# Machine-learning estimates for real and hypothetical materials (not calculations)

## CdCs$_2$Se$_2$ (Ibam, orthorhombic), (100) surface plane, from the bulk band edges
ML-HSE06 hybrid DFT results
E$_{vac}$ − E$_{VBM}$: 3.97 eV

## SbAs3S6 (P21/m), (001) surface, from the bulk band edges
ML-r2SCAN+rVV10 results
E$_{vac}$ − E$_{VBM}$: 5.49 eV

## BaSO4 (Pnma), (001) surface, from the bulk band edges
ML-r2SCAN meta-GGA results
E$_{vac}$ − E$_{VBM}$: 7.34 eV

## zinc chloride (P4$_2$/mnm, tetragonal), (100) surface plane, from the bulk band edges
ML-HSE06 hybrid DFT results
E$_{vac}$ − E$_{VBM}$: 8.75 eV

## Gd$_5$O$_{12}$Y$_3$ (I2$_1$2$_1$2$_1$, orthorhombic), (110) surface plane, from the bulk band edges
ML-HSE06 hybrid DFT results
E$_{vac}$ − E$_{VBM}$: 5.68 eV

## MnTiO3 (R-3), (0001) surface, from the bulk band edges
ML-r2SCAN+U results
E$_{vac}$ − E$_{VBM}$: 4.63 eV

## Ca$_4$Cl$_6$O (P6$_3$mc, hexagonal), (11$\bar{2}$0) surface plane, from the bulk band edges
ML-HSE06 hybrid DFT results
E$_{vac}$ − E$_{VBM}$: 7.76 eV

## As$_4$Ba$_3$Ge (Pnma, orthorhombic), (100) surface plane, from the bulk band edges
ML-r2SCAN+rVV10 results
E$_{vac}$ − E$_{VBM}$: 3.52 eV